Machine-learning estimates, not calculations

Q: What does ML-predicted HSE06 give for the N_O-Ce_i pair in cubic CeO2?
A: The binding energy (positive if they attract) (N_O(+2) + Ce_i(+3) → N_O–Ce_i(+5)) is -0.37 eV.

Task: estimate the ML-HSE06 result for the first-neighbour pair formed by Zr on the Si sublattice and In substituting for Si in beta-Si3N4 in P63/m (remark: shallow levels aren't counted).
Answer: ε(-2/-3) referenced to the valence band edge 5.43 eV

Task: estimate the ML-estimated HSE06 result for a complex of a Be_i interstitial and interstitial C in zinc-blende GaAs in F-43m.
Answer: reaction energy gain for Be_i(+2) + C_i(0) → Be_i–C_i(+2) 0.89 eV

Q: What does ML-estimated HSE06 give for a niobium atom occupying a boron site next to phosphorus substituting for nitrogen in c-BN?
A: The binding energy (positive if they attract) (Fermi level at the conduction band's bottom) is 0.84 eV.

Task: estimate the surrogate HSE06 result for Al on Hf's site next to a vacancy of Hf in zircon-type HfSiO4 (remark: shallow levels aren't counted).
Answer: 0/-1 charge-state transition energy above the VBM 1.3 eV

Task: estimate the ML-estimated HSE06 result for a complex of fluorine substituting for oxygen and niobium on the silicon site in α-quartz SiO2.
Answer: binding energy for all-neutral constituents 2.3 eV

Task: estimate the ML-HSE06 result for the B_Mg-I_O pair in rock-salt MgO (remark: shallow levels aren't counted).
Answer: transition level above valence band (+4/+2) 0.35 eV

Q: What does surrogate HSE06 give for the Re_Ge substitutional defect adjacent to a single Li interstitial in germanium (remark: shallow levels aren't counted)?
A: The ε(+1/0) above the valence band maximum is 0.67 eV.